{"compound": "Hf₂ZrO₆", "space_group": "#14", "method": "ML-HSE06 hybrid DFT", "total (electronic + ionic) dielectric constant": 19.3}